{"formula": "Ga₂MnGe₃", "sg": "No. 65", "xc": "ML-r2SCAN", "modulus of the electron spin polarization P(E_F) [%]": 0.4}